formula & symmetry & case & theory & remark & result \\
\hline
orthorhombic LaThNiN & Cmcm & - & ML-DFT-r2SCAN & - & mean ε2 over 800–2500 nm (interband only, no Drude term) 26.8 \\
orthorhombic CaTi$_5$MnAlP$_2$Pd & Pmmn & - & ML-DFT-r2SCAN & - & energy of cohesion 4.72 eV per atom \\
rhodium(001) on Zr-terminated zirconium diboride (0001) & - & - & ML-r²SCAN+rVV10 & this method failed a lab check & contact angle θ 15 ° \\
K2BaP2O7 & P42/mnm & - & ML-DFT-r2SCAN & - & phonon contribution to the Helmholtz free energy (T = 200 K) 62.3 meV/atom \\
tetragonal Ba$_3$Ac$_3$AlTl$_2$O$_{12}$ & I4mm & - & ML-DFT-r2SCAN & - & VB1–VB2 splitting 0.033 eV \\
monoclinic ZnGeAsP & Cc & C-on-As substitution ($\mathrm{C_{As}}$), in the growth that favours it most & ML-r²SCAN with HSE06 band edges & further charges may be stable & formation energy at the VBM for charge state 0 2.67 eV \\
rhombohedral Zn$_3$Al$_2$ & R$\bar{3}$m & - & ML-DFT-r2SCAN & - & B/G ratio 2.77 \\
Tl(0001) on TiO2-ended BaTiO3(001) (cubic perovskite structure) & - & - & ML-r²SCAN+rVV10 & - & interfacial distance 2.62 Å \\
gold(111) deposited on lanthanum hafnate (110) & - & - & ML-r²SCAN+rVV10 & - & interface dipole potential step ΔV 1.26 eV \\
trigonal Sc$_2$CI$_2$ & P$\bar{3}$m1 & - & ML-r²SCAN+rVV10 shifted to the HSE06 gap & - & refractive index n in the crystallographic c direction at λ = 589 nm 3.20 \\
orthorhombic Bi$_3$YO$_6$ & Cmc2$_1$ & (130) surface & ML-DFT-r2SCAN & - & tensile surface stress τ averaged over in-plane directions 0.18 N/m \\
BaLuYTiO6 & Pc & - & ML-DFT-r2SCAN & - & effective hole mass along the crystallographic c axis 4.1 m_0 \\
non-crystalline La$_{0.75}$Lu$_{0.25}$O$_x$ & - & - & ML-r²SCAN+rVV10 & a learned potential made the glass & ⟨CN_cation⟩ 6.13 \\
monoclinic Mn$_2$Zn$_2$CuNiF$_{12}$ & P2$_1$/c & - & ML-DFT-r2SCAN & - & μ$_{0M}$ 0.235 T \\
Sr3NiAl3Ge2 & P-62m & - & ML-DFT-r2SCAN & - & T$_{lum}$ (film thickness 10 nm) 23.3 % \\
hexagonal ScP$_2$Rh$_6$W$_2$S$_{22}$ & P$\bar{6}$2m & - & ML-r²SCAN+rVV10 & - & energy of cohesion 4.59 eV per atom \\
SiFeAl2 & Pmmm & - & ML-DFT-r2SCAN & - & electrical resistivity times electron mean free path (ρ·λ) for transport along the best axis 16.3 ×10⁻¹⁶ Ω m² \\
BaAl2SnAu & I4mm & - & ML-DFT-r2SCAN & - & imaginary part of the dielectric constant at a wavelength of 633 nm 23.2 \\
orthorhombic ZrPtMg$_2$ & Cmcm & - & ML-DFT-r2SCAN & - & 550 nm reflectance 60.9 % \\
Li2PuCl6 & P42/mnm & - & ML-DFT-r2SCAN & - & formation energy E$_f$ calculated with spin–orbit coupling (SOC) -2.12 eV per atom \\
tetragonal K$_2$Mg$_5$In$_3$ & I4/mmm & - & ML-DFT-r2SCAN & - & 450 nm reflectance 65.8 % \\
orthorhombic BaIrAs$_2$ & Cmcm & - & ML-DFT-r2SCAN & - & T$_{lum}$ (film thickness 10 nm) 37.1 % \\
PbMnTeO6 & P-31c & - & ML-r²SCAN + SOC & - & spin-splitting coefficient α$_{VB}$ 0.0000 eV Å \\
triclinic Y$_9$ScTa$_3$PdPt$_{42}$ & P1 & - & ML-DFT-r2SCAN & - & volume-normalised absorption cross-section of a small spherical particle in water over 700–1350 nm 3.87 μm²/μm³ \\
lanthanum bromide (10$\bar{1}$0) deposited on lanthanum copper oxyselenide (100), lattice match 4 & - & - & ML-r²SCAN+rVV10 & - & interface dipole potential step ΔV 0.47 eV \\
tetragonal CaBi$_2$ZrS$_6$ & I$\bar{4}$ & - & ML-DFT-HSE06 & - & predicted energy gap including spin-orbit interaction 1.73 eV \\
rhombohedral Al$_2$CoCuRu & R$\bar{3}$m & - & ML-DFT-r2SCAN & - & color coordinate L* 78.9 \\
rhombohedral Ce$_2$Cu$_5$Zn$_2$ & R$\bar{3}$m & - & ML-DFT-r2SCAN & - & imaginary part of the dielectric constant at a wavelength of 633 nm 17.1 \\
cubic Mg$_4$InGe & F$\bar{4}$3m & - & ML-DFT-r2SCAN & - & ε$_2$ at 0.75 eV excluding the intraband (Drude) term 29.8 \\
monoclinic C$_{18}$H$_{10}$Zn$_2$N$_4$O$_{12}$ & C2/m & - & ML-r²SCAN + SOC & - & spin-splitting energy ΔE (VB) 0.00 meV \\
cubic MgAu$_4$Sn & F$\bar{4}$3m & - & ML-DFT-r2SCAN & - & cohesive energy with SOC 3.34 eV per atom \\
C13H14FAsO6 & P-1 & - & ML-r²SCAN+rVV10 shifted to the HSE06 gap & - & maximum theoretical PV efficiency for a 0.5-micrometer-thick absorber (direct absorption only) 0.1 % \\